Surrogate-model predictions

bixbyite Y2O3, carbon substituting for oxygen next to molybdenum on the yttrium site / ML-predicted HSE06 / binding energy, neutral complex from neutral partners: 2.84 eV
rock-salt MgO, Sc on the Mg sublattice next to Ga occupying one O site / surrogate HSE06 / binding energy for Ga_O(+5) + Sc_Mg(+1) → Ga_O–Sc_Mg(+6): -1.88 eV
TaC (Fm-3m), Mg migration by the vacancy mechanism, rock-salt, on Ta's site, paired with a vacancy of Ta / ML-predicted r2SCAN / migration barrier: 4.64 eV
bulk hexagonal BN, interstitial H paired with an extra, interstitial Ni atom / ML-estimated HSE06 / binding energy (positive if they attract) (H_i(-1) + Ni_i(+1) → H_i–Ni_i(0)): 2.38 eV